Mg₃O₈Y₂ (space group #12), (110) surface, from the bulk band edges | ML-HSE | ionisation energy: 6.29 eV